Machine-learning estimates, not calculations

| Crystal | Method | Remark | Work per unit area to separate the interface into two free surfaces [J m⁻²] |
|---|---|---|---|
| P213 RhSi(100) on P4/nmm BiOF(001) | estimated r2SCAN+rVV10 | this method failed a lab check: work of separation | 0.59 |
| Fm-3m Th(111) on Im-3m W(110) | estimated r2SCAN+rVV10 | - | 3.79 |